ML-r2SCAN+rVV10 gives the (100) surface of KCl in Fm-3m an ionization potential (IP) of 6.6 eV.

ML-r2SCAN+rVV10 gives the (102) surface of Na2Mg2AlInTe6 in P-4 an ionization potential (IP) of 5.4 eV.